Compound, Space group, Theory, Resistivity × MFP along the best axis [×10⁻¹⁶ Ω m²]
monoclinic ordered Pd2Ga0.5Al0.5, No. 12, ML-DFT-r2SCAN, 8.8
hexagonal Y6ZnTe2, No. 189, ML-r2SCAN+rVV10, 17.8
hexagonal YRu2Ca, No. 194, ML-DFT-r2SCAN, 12.2
CuTe2RhSe2, P21, ML-r2SCAN+rVV10, 47.0
tetragonal V5AgAs, No. 123, ML-DFT-r2SCAN, 20.3
monoclinic Sc8Ti3NO5, No. 11, ML-DFT-r2SCAN, 26.6
Mg3ZrRh2, C2/m, ML-DFT-r2SCAN, 17.1
La2Pd2Ta, C2/c, ML-DFT-r2SCAN, 17.7
tetragonal YRhSb2, No. 129, ML-DFT-r2SCAN, 13.7
orthorhombic Sm2Hf12Ni8O9, No. 31, ML-DFT-r2SCAN, 16.9
monoclinic TiCu3P2, No. 11, ML-r2SCAN+rVV10, 21.0
monoclinic TiAsSe4, No. 10, ML-DFT-r2SCAN, 18.1
tetragonal Pd2CuAu, No. 140, ML-DFT-r2SCAN, 9.2
tetragonal LaNiAl3, No. 107, ML-DFT-r2SCAN, 12.8
orthorhombic La2AgAl3, No. 65, ML-DFT-r2SCAN, 19.8
Ta21Nb3Ga8N4, Cm, ML-DFT-r2SCAN, 16.6